Surrogate-model predictions

compound  theory  remark  work of separation [J m⁻²]
P63/mmc Cd(0001) on Pnma SnSe(100)  estimated r2SCAN+rVV10  this method failed a lab check: work of separation  0.5
cubic ScPt₃(111)/D0a TaNi₃(001) interface  estimated r2SCAN+rVV10  -  4.2
orthorhombic iridium monosilicide (101)/cubic trivanadium silicide (100) interface  estimated r2SCAN+rVV10  -  4.5
trigonal silicon nitride (101̄0)/cubic sodium sulfide (110) interface  estimated r2SCAN+rVV10  -  1.7
orthorhombic ZrPtGe(001)/tetragonal AgLaOS(001) interface  estimated r2SCAN+rVV10  this method failed a lab check: work of separation  2
I4/mmm TaNi2(001) on Imm2 Cu2SnTe3(101)  estimated r2SCAN+rVV10  -  2.5
orthorhombic ditungsten carbide (111)/tetragonal Nb₃B₂(100) interface  estimated r2SCAN+rVV10  -  5.1
orthorhombic ScAlN₂(010) [wurtzite (10-10)]/cubic carbon(111) interface  estimated r2SCAN+rVV10  -  3.5
hexagonal ruthenium(101̄1)/tetragonal Hf₂Ge(112) interface  estimated r2SCAN+rVV10  -  4.6
AlB2-type ThNi₂(101̄0)/cubic potassium hexachloroplatinate (110) interface  estimated r2SCAN+rVV10  this method failed a lab check: work of separation  2.5
tetragonal copper(I) sulfide (101)/cubic beryllium selenide (100) interface  estimated r2SCAN+rVV10  -  0.6
hexagonal cadmium(0001)/monoclinic zinc pyrovanadate (110) interface  estimated r2SCAN+rVV10  this method failed a lab check: work of separation  0.6
tetragonal titanium aluminide (101)/tetragonal niobium arsenide (001) interface  estimated r2SCAN+rVV10  -  4.1
Pm-3m SmRh(110) on Fddd TiSi2(111)  estimated r2SCAN+rVV10  -  2.9
P63/mmc PdTe(10-10) on Pnma SrSnO3(001)  estimated r2SCAN+rVV10  this method failed a lab check: work of separation  0.6
Cmcm NiB(010) on Fd-3m LaMg2(100)  estimated r2SCAN+rVV10  -  2.3
monoclinic Ti₈Se₃(001)/hexagonal cadmium(101̄0) interface  estimated r2SCAN+rVV10  -  2
In(101) on YTaO4(010) (M′-fergusonite structure)  estimated r2SCAN+rVV10  this method failed a lab check: a work of adhesion's change between two substrates  0.4
monoclinic Ir₄Si₅(001)/CsCl-type NdHg(110) interface  estimated r2SCAN+rVV10  -  2.6
tantalum(110) on niobium pentoxide (100)  estimated r2SCAN+rVV10  this method failed a lab check: a work of adhesion's change between two substrates  3.3
hexagonal ruthenium(101̄1)/bcc tantalum(100) interface  estimated r2SCAN+rVV10  -  5.3
Pnma BiF3(010) on P42/nmc ZrO2(001)  estimated r2SCAN+rVV10  -  1.4
hexagonal LaZn₅(101̄0)/rhombohedral Pt₃Te₄(0001) interface  estimated r2SCAN+rVV10  -  1.4
Fm-3m HfN(100) on C2/m TaAs2(10-1)  estimated r2SCAN+rVV10  -  2